Predictions of a model fitted to DFT (not calculations).

We ran ML-r²SCAN on NaV3O8 [Pm, #6] and found that its mass-specific isochoric heat capacity at 298 K is 0.712 J g⁻¹ K⁻¹.

When CoPt2O6 [P-31m, #162] is calculated with ML-r2SCAN+U, the mass-specific isochoric heat capacity at 298 K is 0.300 J g⁻¹ K⁻¹.

We ran ML-r²SCAN on MgRhF6 [R-3m, #166] and found that its mass-specific isochoric heat capacity at 298 K is 0.670 J g⁻¹ K⁻¹.

When Li4In3BiO8 [P3m1, #156] is calculated with ML-r²SCAN, the mass-specific isochoric heat capacity at 298 K is 0.456 J g⁻¹ K⁻¹.

When InTi5O8 [F-43m, #216] is calculated with ML-r²SCAN, the mass-specific isochoric heat capacity at 298 K is 0.556 J g⁻¹ K⁻¹.

We ran ML-r²SCAN on CaGa2S4 [Pnma, #62] and found that its mass-specific isochoric heat capacity at 298 K is 0.512 J g⁻¹ K⁻¹.

We ran ML-r2SCAN+rVV10 on UHf4N6 [Cmcm, #63] and found that its mass-specific isochoric heat capacity at 298 K is 0.207 J g⁻¹ K⁻¹.

We ran ML-r²SCAN on SrPtTeO6 [P-1, #2] and found that its mass-specific isochoric heat capacity at 298 K is 0.327 J g⁻¹ K⁻¹.

We ran ML-r²SCAN on Dy2MnS4 [Cm] and found that its mass-specific isochoric heat capacity at 298 K is 0.317 J g⁻¹ K⁻¹.

We ran ML-r2SCAN+U on Fe5ScCe2(SO4)6 [C2/m, #12] and found that its mass-specific isochoric heat capacity at 298 K is 0.578 J g⁻¹ K⁻¹.

We ran ML-r2SCAN+U on DyMnO3 [C2/c, #15] and found that its mass-specific isochoric heat capacity at 298 K is 0.369 J g⁻¹ K⁻¹.

When Pr2GeS4Te [Pbcm, #57] is calculated with ML-r²SCAN, the mass-specific isochoric heat capacity at 298 K is 0.304 J g⁻¹ K⁻¹.

When Ni3Ir2N20 [Pnnm, #58] is calculated with ML-r²SCAN, the mass-specific isochoric heat capacity at 298 K is 0.510 J g⁻¹ K⁻¹.

We ran ML-r²SCAN on AgCr5Se8 [F-43m, #216] and found that its mass-specific isochoric heat capacity at 298 K is 0.329 J g⁻¹ K⁻¹.

When Cd4CuHgO6 [P1] is calculated with ML-r²SCAN, the mass-specific isochoric heat capacity at 298 K is 0.315 J g⁻¹ K⁻¹.

When Al2SnS [I-42d, #122] is calculated with ML-r²SCAN, the mass-specific isochoric heat capacity at 298 K is 0.440 J g⁻¹ K⁻¹.

When In6Mg23P [P6/mmm, #191] is calculated with ML-r²SCAN, the mass-specific isochoric heat capacity at 298 K is 0.545 J g⁻¹ K⁻¹.

When Ba3AlO3NH2 [P2, #3] is calculated with ML-r2SCAN+rVV10, the mass-specific isochoric heat capacity at 298 K is 0.377 J g⁻¹ K⁻¹.

We ran ML-r2SCAN+rVV10 on CrGeSe3 [R-3, #148] and found that its mass-specific isochoric heat capacity at 298 K is 0.320 J g⁻¹ K⁻¹.

We ran ML-r²SCAN on ZnVBr6 [P21/c, #14] and found that its mass-specific isochoric heat capacity at 298 K is 0.323 J g⁻¹ K⁻¹.

When MgCr6Ag5SnTe2Se14 [Fmm2] is calculated with ML-r2SCAN+rVV10, the mass-specific isochoric heat capacity at 298 K is 0.290 J g⁻¹ K⁻¹.

When AgCr2O6 [Pnnm, #58] is calculated with ML-r2SCAN+U, the mass-specific isochoric heat capacity at 298 K is 0.548 J g⁻¹ K⁻¹.

When CrGe12Te5Ir3 [C2, #5] is calculated with ML-r2SCAN+rVV10, the mass-specific isochoric heat capacity at 298 K is 0.232 J g⁻¹ K⁻¹.

When PdAs2S4 [C2/c] is calculated with ML-r2SCAN+rVV10, the mass-specific isochoric heat capacity at 298 K is 0.408 J g⁻¹ K⁻¹.

We ran ML-r²SCAN on NiTeS [P213, #198] and found that its mass-specific isochoric heat capacity at 298 K is 0.323 J g⁻¹ K⁻¹.

We ran ML-r²SCAN on NaCa2Be2AlO6 [P1, #1] and found that its mass-specific isochoric heat capacity at 298 K is 0.858 J g⁻¹ K⁻¹.

We ran ML-r²SCAN on ZrMnHg12S16 [Fm-3m, #225] and found that its mass-specific isochoric heat capacity at 298 K is 0.226 J g⁻¹ K⁻¹.

We ran ML-r²SCAN on CsLa3Te2S3 [R-3c, #167] and found that its mass-specific isochoric heat capacity at 298 K is 0.241 J g⁻¹ K⁻¹.

We ran ML-r²SCAN on FeRh6Sn4 [P-6m2, #187] and found that its mass-specific isochoric heat capacity at 298 K is 0.228 J g⁻¹ K⁻¹.

We ran ML-r2SCAN+U on Ta5Cr3Fe2O20 [C2] and found that its mass-specific isochoric heat capacity at 298 K is 0.368 J g⁻¹ K⁻¹.

When Li2LaPuO2Se2 [P4mm, #99] is calculated with ML-r²SCAN, the mass-specific isochoric heat capacity at 298 K is 0.302 J g⁻¹ K⁻¹.

We ran ML-r²SCAN on Ba2La4CRuO10 [Cmmm] and found that its mass-specific isochoric heat capacity at 298 K is 0.339 J g⁻¹ K⁻¹.